Estimated by a model fitted to DFT

Compound & Case & Method & Remark & Result \\
\hline
2H-AlN & P on Al's site next to Te on N's site & ML-predicted HSE06 & shallow levels aren't counted & +1/-1 level below the conduction band minimum 1.33 eV \\
SiGe, ordered as zinc blende (the real alloy is random) & Be on the Ge site next to La in place of one Ge atom & ML-predicted HSE06 & - & binding energy of the pair in charge state -2 0.53 eV \\